Estimates, from a fitted model

For each compound: ML-estimated atomic volume [Å³]; ML-estimated volume modulus [GPa]; ML-estimated thermal conductivity [W m⁻¹ K⁻¹]; ML-estimated formation enthalpy [eV atom⁻¹]
CsCu2C3H2OCl3 (No. 61), 18.6, 15, 0.90, -0.67
Ca0.54Sr0.46TiGeO5 (No. 14), 12.5, 110, 2.07, -2.88
NaBiSeO, 21, 49, 0.92, -1.11
NaCa3RuO6 (sodium calcium ruthenium oxide), 12.4, 110, 2.96, -2.51
K6NbTlP4 (potassium niobium thallium phosphide), 30, 22, 1.01, -0.55
P63/mmc KBaSb, 40, 24, 1.05, -0.91
RbNa2C17 (rubidium sodium carbide) (No. 227), 11.2, 110, 74, 0.02
CaY2CuO5, 12.9, 130, 3.03, -3.10
Zr6PtBi1.75Ge0.25 (zirconium platinum bismuth germanide), 22, 120, 9.8, -0.67
K2CoAs4H12C2O14, 11.6, 27, 1.20, -1.12
CuSiCo, 11.6, 170, 23.6, -0.28
Ga2Te, 25, 38, 13.8, -0.27
Ag8SnTe6 (silver tin telluride), 26, 42, 0.268, -0.17
Na5RbSO2, 19.1, 35, 1.96, -1.37
Ca2HoBa2ClO6, 17.3, 90, 1.49, -3.14
FeKAsHO5, 12.8, 55, 2.93, -1.64
Cs6CoSe4 (cesium cobalt selenide), 41, 16, 0.56, -1.16
CaCs8Cl2O4, 32, 21, 0.57, -1.76
Sm2SiTeWO7, 15.4, 90, 2.12, -2.90
PrAs2 (praseodymium arsenide), 24, 70, 1.81, -1.13
ZnRb2Ge2S6, 26, 22, 1.02, -0.95
ordered Rb1.5Na1.5FeF6, 15.3, 41, 1.87, -2.89
BaSnH12N2O6, 9.4, 31, 1.43, -1.13
Ge4Cu2P2H4SCl2, 17.3, 31, 1.58, -0.27
RbNbCrO6 (rubidium niobium chromium oxide), 16.3, 35, 1.62, -2.26
AgO6OsSr2, 13.7, 120, 1.40, -1.91
Ba4Cr3O9 (barium chromium oxide), 15.0, 110, 1.97, -2.75
BaRbPdF7 (barium rubidium palladium fluoride), 16.4, 31, 0.97, -2.67
SbSn3Br5, 32, 20, 0.500, -0.72
YMoSi4 (yttrium molybdenum silicide), 16.1, 140, 10.4, -0.52
Li2NiGe3S8, 21, 34, 1.82, -0.70
MnP2C2S2, 19.4, 24, 5.7, 0.01